1. Si₀.₆₄Mg₀.₂La₀.₁₆O₀.₆₀₇N₀.₇₄₂ glass: ML-r2SCAN+rVV10 (remark: a learned potential made the glass) formation energy -2.06 eV atom⁻¹